Machine-learning estimates, not calculations

ML-r2SCAN+rVV10 run on tetragonal CuAu(110)/hexagonal Ta2AlC(0001) interface finished: work of separation = 4.53 J/m²
ML-r2SCAN+rVV10 run on orthorhombic Y3Ge5(001)/rhombohedral Cs2O(10-14) interface (remark: this method failed a lab check: work of separation) finished: work of separation = 0.86 J/m²
ML-r2SCAN+rVV10 run on P-62m TaN(10-11) on P4/mmm FePt(101) finished: work of separation = 2.83 J/m²
ML-r2SCAN+rVV10 run on Au(001) on W5Si3(101) (W5Si3 structure) (remark: this method has passed no lab check, and failed one on pairs that react) finished: work of separation = 3.05 J/m²
ML-r2SCAN+rVV10 run on P63/mmc Ru2B3(10-12) on Fm-3m Ca(100) finished: work of separation = 2.79 J/m²
ML-r2SCAN+rVV10 run on TiAl3-type NbGa3(112)/orthorhombic Rh2O3(100) interface (remark: this method failed a lab check: work of separation) finished: work of separation = 3.12 J/m²
ML-r2SCAN+rVV10 run on P63mc MoN(10-11) on I4/mcm W2B(101) finished: work of separation = 5.13 J/m²
ML-r2SCAN+rVV10 run on tetragonal TaO2(100)/cubic BaMoO3(100) interface finished: work of separation = 1.5 J/m²
ML-r2SCAN+rVV10 run on Pm-3m YPd3(111) on Cmcm TiSi2(010) finished: work of separation = 3.29 J/m²
ML-r2SCAN+rVV10 run on CuAu(101) on HfSi2(111) (C49 structure) (remark: this method has passed no lab check, and failed one on pairs that react) finished: work of separation = 2.51 J/m²
ML-r2SCAN+rVV10 run on Cu3Au-type VIr3(111)/trigonal HfTe2(0001) interface finished: work of separation = 1.09 J/m²
ML-r2SCAN+rVV10 run on Im-3m Mo(111) on Fm-3m PbSe(111) (remark: this method failed a lab check: work of separation) finished: work of separation = 2.34 J/m²
ML-r2SCAN+rVV10 run on cubic CaO(100)/trigonal MgAl2C2(0001) interface finished: work of separation = 0.79 J/m²
ML-r2SCAN+rVV10 run on tetragonal FePd(101)/orthorhombic LaRhO3(110) interface (remark: this method failed a lab check: work of separation) finished: work of separation = 2.15 J/m²
ML-r2SCAN+rVV10 run on monoclinic ZrTe3(10-1)/orthorhombic PtO2(010) interface (remark: this method failed a lab check: work of separation) finished: work of separation = 1.57 J/m²
ML-r2SCAN+rVV10 run on cubic Ba3SnO(100)/H-phase Ti2AlN(0001) interface finished: work of separation = 2.09 J/m²